Properties predicted by machine learning for known or invented materials (not first-principles results).

formula, symmetry, method, estimated E_gap [eV]
monoclinic Na3GaO3, P21/c, ML-HSE06 hybrid DFT, 4.22
trigonal KAu3SeS, P3m1, ML-HSE06 hybrid DFT, 2.10
monoclinic CrBi3Se6, P21, ML-HSE06 hybrid DFT, 1.09
PbHgNpBr6, P-31c, ML-DD-RSH-CAM with spin-orbit coupling, 2.49
cubic RbNbO3 (rubidium niobate), Fd-3m, ML-HSE06 hybrid DFT, 3.93
trigonal EuPdHfO6, P312, ML-HSE06 hybrid DFT, 0.24
tetragonal K3TiOF5, I4mm, ML-HSE06 hybrid DFT, 6.11
orthorhombic Cs2Se2S, Pnma, ML-HSEsol, 2.21